Estimated by a model fitted to DFT

HfSiS(001) [P4/nmm] deposited on Ho(0001) [P63/mmc] by ML-predicted r2SCAN+rVV10 => work of separation 1.81 J/m²
I4/mmm Y2BiO2(101) on P21212 As2SO6(001) by ML-predicted r2SCAN+rVV10 (remark: this method failed a lab check: work of separation) => work of separation 0.83 J/m²
Fm-3m HoTe(100) on Fm-3m ScS(100) by ML-predicted r2SCAN+rVV10 => work of separation 0.59 J/m²
Tl(0001) on top of N-terminated Ta2N(0001) by ML-predicted r2SCAN+rVV10 (remark: this method has passed no lab check, and failed one on pairs that react) => work of separation 0.95 J/m²
Cu3Sn(021) [Pmmn] deposited on GeTe(100) [Fm-3m] by ML-predicted r2SCAN+rVV10 (remark: this method failed a lab check: work of separation) => work of separation 1.03 J/m²
Im-3m V(110) on Cmcm ScSi(001) by ML-predicted r2SCAN+rVV10 => work of separation 3.45 J/m²
TaSi2(10-10) [P6422] deposited on Nb3Te(110) [Pm-3n] by ML-predicted r2SCAN+rVV10 => work of separation 4.8 J/m²
Ba2Nb5O9(001) [P4/mmm] deposited on C(0001) [P63/mmc] by ML-predicted r2SCAN+rVV10 => work of separation 0.99 J/m²
Ba(110) on top of N-terminated ε-TaN-type TaN(11−21) by ML-predicted r2SCAN+rVV10 (remark: this method has passed no lab check, and failed one on pairs that react) => work of separation 2.26 J/m²
NdMg2(110) [Fd-3m] deposited on MgCl2(0001) [P-3m1] by ML-predicted r2SCAN+rVV10 (remark: this method failed a lab check: work of separation) => work of separation 0.24 J/m²
P4/mmm FePt(100) on F-43m AlP(110) by ML-predicted r2SCAN+rVV10 (remark: this method failed a lab check: work of separation) => work of separation 2.42 J/m²
P-3m1 Ta2C(0001) on Im-3m Na(111) by ML-predicted r2SCAN+rVV10 => work of separation 1.6 J/m²
NiTiO3(10-11) [R-3] deposited on HfO2(100) [Pca21] by ML-predicted r2SCAN+rVV10 => work of separation 1.72 J/m²
ThN(111) [Fm-3m] deposited on BaCu2Se2(100) [Pnma] by ML-predicted r2SCAN+rVV10 (remark: this method failed a lab check: work of separation) => work of separation 2.43 J/m²
NaScO2(10-14) [R-3m] deposited on PrOBr(001) [P4/nmm] by ML-predicted r2SCAN+rVV10 => work of separation 0.26 J/m²
CoPt(001) [P4/mmm] deposited on Zr2Ni(110) [I4/mcm] by ML-predicted r2SCAN+rVV10 => work of separation 5.1 J/m²
Cmc21 BaZnF4(010) on Fm-3m Rb2TeCl6(110) by ML-predicted r2SCAN+rVV10 => work of separation 0.18 J/m²
MoO2(001) [P42/mnm] deposited on Fe(111) [Im-3m] by ML-predicted r2SCAN+rVV10 => work of separation 2.55 J/m²
CoSn2(101) [I4/mcm] deposited on MoP(0001) [P-6m2] by ML-predicted r2SCAN+rVV10 => work of separation 3.54 J/m²
Ce(111) on top of MgGa2O4(001) by ML-predicted r2SCAN+rVV10 (remark: this method failed a lab check: a work of adhesion's change between two substrates) => work of separation 1.56 J/m²
Mg(0001) [P63/mmc] deposited on RbNdS2(10-14) [R-3m] by ML-predicted r2SCAN+rVV10 (remark: this method failed a lab check: work of separation) => work of separation 0.42 J/m²
TiAl(101) on top of TiB(101) by ML-predicted r2SCAN+rVV10 (remark: this method has passed no lab check, and failed one on pairs that react) => work of separation 3.71 J/m²
BaAu2O4(100) [I41/a] deposited on B6As(01-12) [R-3m] by ML-predicted r2SCAN+rVV10 => work of separation 3.63 J/m²
LaPd3(110) [Pm-3m] deposited on TaP(101) [I41md] by ML-predicted r2SCAN+rVV10 => work of separation 3.31 J/m²
I-4 Cu2ZnSnS4(001) on Pnma Na2S5(011) by ML-predicted r2SCAN+rVV10 => work of separation 0.49 J/m²
Cr(110) on top of Ti5Si3(10−10) by ML-predicted r2SCAN+rVV10 (remark: this method has passed no lab check, and failed one on pairs that react) => work of separation 4.51 J/m²
MnPt(001) [P4/mmm] deposited on BaSnO3(110) [Pm-3m] by ML-predicted r2SCAN+rVV10 (remark: this method failed a lab check: work of separation) => work of separation 2.29 J/m²
Ti5Al2C3(0001) [R-3m] deposited on Zr(10-11) [P63/mmc] by ML-predicted r2SCAN+rVV10 => work of separation 3.61 J/m²
Cu(001) on top of ZnWO4(010) by ML-predicted r2SCAN+rVV10 (remark: this method failed a lab check: a work of adhesion's change between two substrates) => work of separation 0.92 J/m²
BaO2(110) [I4/mmm] deposited on AgAlSe2(110) [I-42d] by ML-predicted r2SCAN+rVV10 => work of separation 0.46 J/m²
MoS2(0001) [R3m] deposited on AgAlO2(10-10) [P63/mmc] by ML-predicted r2SCAN+rVV10 => work of separation 0.43 J/m²
Cmmm Ta5B6(010) on Fm-3m NaF(100) by ML-predicted r2SCAN+rVV10 (remark: this method failed a lab check: work of separation) => work of separation 0.82 J/m²